Machine-learned estimates follow: all values approximate what the named method would give, and none is a calculation or measurement. Some random noise has been added.

With the surrogate HSE06 functional, the binding energy Eb (neutral defects, isolated defects minus complex) for substitutional Be on the Zn site complexed with interstitial Fe in cubic ZnS works out to 0.9 eV.
When Si substituting for Ge at the Hf5Si3/Ge(001) interface (remark: an idealized interface) is treated with surrogate r2SCAN, the dopant segregation energy is 0.03 eV.
The surrogate HSE06 functional places the binding energy (positive if they attract) (between neutral defects) for H on O's site next to interstitial Ni in bixbyite In2O3 (Ia-3) at 1.55 eV.
Using surrogate r2SCAN, we find that the work of separation (relaxed separated slabs minus the joined interface, per unit area, with the impurity on its preferred side) for an interface holding F impurities at 6.0e14 cm⁻² between TiAl(101) and Al-terminated V2AlC(0001) (remark: not checked against measurements) is 0.7 J/m^2.
According to surrogate HSE06, the E_bind (positive if bound) for neutral defects for the Mg–Cl complex (Mg_Al–Cl_As) in AlAs equals 2.91 eV.
As for the Al(001)/TaSi2(0001) stack with an amount of H equivalent to 2/3 ML between the layers (remark: this method has passed no lab check, and failed one on pairs that react), the work of separation (relaxed separated slabs minus the joined interface, per unit area, with the impurity on its preferred side) with surrogate r²SCAN+rVV10 comes out at 2.1 J/m^2.
The table lists the surrogate HSE06 cluster binding energy (isolated neutral vacancy and dopants minus the neutral cluster) for a dopant-vacancy complex of composition Be2Ge2V in Si (silicon) as about 4.22 eV.
Modelling C on S's site next to interstitial Ni in zinc-blende ZnS (F-43m) with surrogate HSE06, one finds that the pairing energy for neutral defects (isolated defects minus complex) is 4.2 eV.
Entry for RuO2(101) covered first with F at 11.3 atoms per nm² and then with Ir(111) (remark: this method has passed no lab check, and failed one on pairs that react): surrogate r²SCAN+rVV10 work of separation (relaxed, with the impurity staying on whichever surface gives the lower energy) = about 1.3 J/m^2.
With surrogate r2SCAN, the segregation energy (energy change on moving the dopant from inside the semiconductor to its most stable interface site) for the B_Ge substitutional defect at the Ge(001) face beneath a layer of a-La0.6Al0.4O1.5 (remark: an idealized interface; a learned potential made the glass) is -2.1 eV.
For interstitial Na at the interface of a-Hf0.6Mg0.4O1.6 on Si(001) (remark: an idealized interface; a learned potential made the glass), we find the surrogate r2SCAN segregation energy (final minus initial energy as the dopant leaves the semiconductor interior for the best interface site) to be -3.6 eV.
